At the ML-r2SCAN+rVV10 level, a-Ga₆₂Te₃₈ (remark: a learned potential made the glass) shows a mass per unit volume of 5.48 g/cc.
According to ML-r2SCAN+rVV10, amorphous 84Al₂O₃-16Sc₂O₃ (mol%) (remark: a learned potential made the glass) has a mass per unit volume of 3.26 g/cc.
At the ML-r2SCAN+rVV10 level, amorphous 41.4Nb₂O₅-57.1TiO₂-1.4Ta₂O₅ (mol%) (remark: a learned potential made the glass) shows a mass per unit volume of 4.30 g/cc.
According to ML-r²SCAN, a-Ni₆₀Co₂₉Hf₁₁ (remark: a learned potential made the glass) has a mass per unit volume of 10.18 g/cc.
At the ML-r2SCAN+rVV10 level, amorphous 83ZrO₂-17SrO (mol%) (remark: a learned potential made the glass) shows a mass per unit volume of 5.25 g/cc.
At the ML-r2SCAN+rVV10 level, a-As₁₇Te₄₄S₂₂Se₁₇ (remark: a learned potential made the glass) shows a mass per unit volume of 4.71 g/cc.
At the ML-r2SCAN+rVV10 level, amorphous 71.4SiO₂-19La₂O₃-9.5ZnO (mol%) (remark: a learned potential made the glass) shows a mass per unit volume of 4.04 g/cc.
According to ML-r2SCAN+rVV10, amorphous 39GeO₂-32PbO-29SiO₂ (mol%) (remark: a learned potential made the glass) has a mass per unit volume of 5.07 g/cc.
According to ML-r2SCAN+rVV10, a-In₁₄Si₁₈Se₆₃Te₅ (remark: a learned potential made the glass) has a mass per unit volume of 4.21 g/cc.
According to ML-r2SCAN+rVV10, amorphous Ti55Hf25Al20 oxide (remark: a learned potential made the glass) has a mass per unit volume of 5.38 g/cc.
At the ML-r2SCAN+rVV10 level, amorphous 68SrO-32MgO (mol%) (remark: a learned potential made the glass) shows a mass per unit volume of 4.09 g/cc.
According to ML-r2SCAN+rVV10, amorphous Si65Ti14Pd12Nb9 oxide (remark: a learned potential made the glass) has a mass per unit volume of 2.90 g/cc.
According to ML-r2SCAN+rVV10, amorphous 34.2Ta₂O₅-52.3CaO-13.4ZrO₂ (mol%) (remark: a learned potential made the glass) has a mass per unit volume of 6.19 g/cc.
At the ML-r2SCAN+rVV10 level, a-As₃₁Ge₂₁S₂₅Te₂₃ (remark: a learned potential made the glass) shows a mass per unit volume of 4.38 g/cc.
At the ML-r2SCAN+rVV10 level, amorphous 75.4SiO₂-12.6La₂O₃-7.2B₂O₃-4.8MgO (mol%) (remark: a learned potential made the glass) shows a mass per unit volume of 3.31 g/cc.
According to ML-r2SCAN+rVV10, a-In₂₉As₃₉Te₃₂ (remark: a learned potential made the glass) has a mass per unit volume of 5.69 g/cc.